Approximate values: calculated results with some random noise added.

Applied to a Σ27(115) grain boundary in Cu with C at both interstitial site 1 and the loose substitutional site (2-fold supercell), approximate r²SCAN gives the segregation energy per defect as -0.77 eV.
The table lists the approximate PBE0 pairing energy (energy cost of separating the pair) for As_Si^{-} + C_Si^{0} -> (As_Si-C_Si)^{-} for the As-C pair (As_Si–C_Si) in quartz (silica) (P3221, No. 154) (remark: the host may rearrange around As_Si–C_Si(-1)) as 1.48 eV.
For Au with Ag in solid solution (600 K), approximate r²SCAN gives the E_seg at the most stable site as -0.30 eV.
Estimated unrelaxed separation energy per unit area for the Ir(111)/1L-HfSe2 contact (remark: the sheet didn't stay whole) (approximate r²SCAN+rVV10): about 1.94 J m-2.
For the conduction band offset of the top layer with respect to the bottom layer for the Cu2WS4/antimonene vdW heterojunction, the approximate r²SCAN+rVV10 with HSE06 band edges value is -0.4 eV.
Here the segregation energy per defect for a Σ3 twist (110) grain boundary in Cu with C in hole 2 is given by approximate r²SCAN as about -0.51 eV.
The entry for Sn in place of Ge or Si at the interface of Ge on Si(001) (1.69×10¹⁴ per cm²) records the approximate r²SCAN relative energy E_rel on an interior Si lattice site (main interface site taken as zero) as 0.08 eV.
Note that the approximate HSE06 pairing energy (energy cost of separating the pair) for n-type limit, E_F = E_c for Cd on In's site next to Mg on In's site in zinc-blende InP (F-43m) is -0.56 eV.
For lead substituted for germanium or silicon at the interface of Si0.75Ge0.25 grown on Si(001) (at a coverage of 1.69 × 10¹⁴ atoms cm⁻²) (remark: the alloy is an ordered stand-in), the dopant energy on the Ge lattice site in the second Si0.75Ge0.25 atomic layer from the interface, relative to the primary interface site at the approximate r²SCAN level of theory is 0.0 eV.
